Task: estimate the ML-r²SCAN result for tetragonal Sr₂Pt₃ZnIn₄ (space group P4̄m2, tetragonal).
Answer: Q_LSP (−ε′/ε″) at 633 nm 0.74

Q: What does ML-r2SCAN+rVV10 and r2SCAN give for CaCu2SnSe4 (space group Ama2)?
A: The highest e_31,f under substrate clamping is 0.54 C/m2.

Q: What does ML-r2SCAN+rVV10 give for Al2InGa6Cu3Te6Se6 (space group C2)?
A: The highest Γ-point LO phonon wavenumber is 362 cm⁻¹.

Q: What does ML-r²SCAN give for orthorhombic Y₃PbO₄(SeO₃)₂F (space group Pnna, orthorhombic)?
A: The energy separation between the two lowest conduction bands is 0.00 eV.

Q: What does ML-r2SCAN + SOC give for monoclinic In₂Se₅ (space group C2/m, monoclinic)?
A: The valence-band spin-splitting strength α_v is 0.0000 eV Å.

Task: estimate the ML-r²SCAN result for tetragonal BaSm₂Fe₂Sb₄ (space group I4̄2d, tetragonal) (remark: 4f moments left out).
Answer: energy of the lowest non-ferromagnetic order relative to the ferromagnetic state -100 meV per magnetic atom

Q: What does ML-r2SCAN+rVV10 give for a Sr₃As₄(010)/K₂Se(111) stack?
A: The interface dipole is 1.38 eV.

Task: estimate the ML-r²SCAN result for tetragonal Ti₅W (space group P4/mmm, tetragonal).
Answer: real part of the dielectric function at 633 nm -0.5

Task: estimate the ML-r²SCAN result for MgRuRhIr (space group Pm).
Answer: interband part of Im ε(ω) at a photon energy of 5 eV 6.84

Task: estimate the ML-r²SCAN result for tetragonal HfV₆Pt (space group P4mm, tetragonal).
Answer: magnetic polarization J 0.012 T

Task: estimate the ML-r2SCAN+U result for monoclinic GaCdO₃ (space group C2/c, monoclinic) (300 K).
Answer: median group velocity of heat-carrying phonons 2.43 km s⁻¹

Q: What does ML-r²SCAN give for tetragonal EuHfPd₄Si₂ (space group P4/mmm, tetragonal)?
A: The longitudinal sound velocity is 4.41 km s⁻¹.

Q: What does ML-r²SCAN give for tetragonal NaAg₂F₄ (space group I4₁/amd, tetragonal)?
A: The F_vib(1000 K) is -382 meV per atom.

Q: What does ML-HSE give for orthorhombic K₃TaO₃S (space group Cmc2₁, orthorhombic)?
A: The estimated smallest direct band-gap energy E_g,dir is 4.78 eV.

Q: What does ML-r²SCAN give for tetragonal MgSc₂SiN₄ (space group I4̄2m, tetragonal)?
A: The maximum k_t² is 8.41 %.

Task: estimate the ML-r2SCAN+rVV10 shifted to the HSE06 gap result for orthorhombic Y₂CdSe₄ (space group Imma, orthorhombic).
Answer: ideal PCE at 0.5 μm absorber thickness (direct transitions only) 16.0 %

Task: estimate the ML-r2SCAN+rVV10 result for a monoclinic ZrO₂(111̄)/RuP₂(101) stack.
Answer: interface dipole -0.70 eV

Task: estimate the ML-r²SCAN result for Ca2Mg2Ru (space group I4/mmm).
Answer: elastic modulus c12 17 GPa

Task: estimate the ML-r²SCAN result for monoclinic BaCaTi₂Ge₂O₁₀ (space group P2₁, monoclinic) (300 K).
Answer: C_V per unit volume 2.42 MJ/(m³ K)

Q: What does ML-r2SCAN+rVV10, against HSE06's band edges give for Sn-site Cu (Cu_Sn) in orthorhombic Mg₇Cd₂₁Sn₂Bi₈Se₆ (space group Cmmm, orthorhombic)?
A: The trap depth of the deepest defect level, relative to the nearest band edge is 0.197 eV.

Q: What does ML-r²SCAN give for tetragonal La₃Nd₆Mn₈Sn₁₂Mo₄ (space group P4/nmm, tetragonal)?
A: The real part of the dielectric function at 633 nm is 4.4.

Task: estimate the ML-r²SCAN result for orthorhombic La₂Rh₃Ge₄ (space group Cmce, orthorhombic).
Answer: interband part of Im ε(ω) at a photon energy of 0.5 eV 65

Task: estimate the ML-r2SCAN and r2SCAN+rVV10 result for rhombohedral Lu₂Te₂S (space group R3̄m, rhombohedral).
Answer: high-frequency polarizability α_∞ 23.0 Å³ per formula unit

Task: estimate the ML-r²SCAN result for La6Ru2Ag (space group C2/m).
Answer: elastic modulus c66 15.7 GPa